Estimates for ideal, clean interfaces

MnPt (001) deposited on GdScO3 (001) | surrogate r2SCAN+rVV10 (remark: this method failed a lab check: work of separation) | work of separation: 2 J/m²
InP (111)B deposited on SrZn2P2 (0001) | surrogate r2SCAN+rVV10 | work of separation: 1.2 J/m²
Pt (001)/Ti-ended Ti2AlC (0001) | surrogate r2SCAN+rVV10 (remark: this method has passed no lab check, and failed one on pairs that react) | work of separation: 6.9 J/m²
PbBi2S4 (001) deposited on SiO2 (100) [P4_12_12] | surrogate r2SCAN+rVV10 | work of separation: 1.8 J/m²
LaBi (100) deposited on ScPd3 (111) | surrogate r2SCAN+rVV10 | work of separation: 2 J/m²
Cmcm CrB(010) on P4/nmm BaHI(001) | surrogate r2SCAN+rVV10 (remark: this method failed a lab check: work of separation) | work of separation: 0.7 J/m²
PdAs2 (111) deposited on Fe (111) | surrogate r2SCAN+rVV10 | work of separation: 3.9 J/m²
YIr2 (110) deposited on Cu3Al (100) | surrogate r2SCAN+rVV10 | work of separation: 3.5 J/m²
Tc (0001) deposited on Sr2NI (10-14) | surrogate r2SCAN+rVV10 (remark: this method failed a lab check: work of separation) | work of separation: 1.3 J/m²
IrO2 (101) deposited on AlInN2 (110) [wurtzite (10-10)] | surrogate r2SCAN+rVV10 (remark: this method failed a lab check: work of separation) | work of separation: 1.7 J/m²
Ti6O (0001) deposited on Ni2In3 (0001) | surrogate r2SCAN+rVV10 | work of separation: 3.1 J/m²
Os (0001)/SrO (110) | surrogate r2SCAN+rVV10 (remark: this method failed a lab check: a work of adhesion's change between two substrates) | work of separation: 1.3 J/m²